Predictions of a model fitted to DFT

When glassy Si24Sb13Se50S13 is calculated with ML-r2SCAN+D3 (remark: a learned potential made the glass), the predicted band gap Eg excluding band-tail states is 2.12 eV.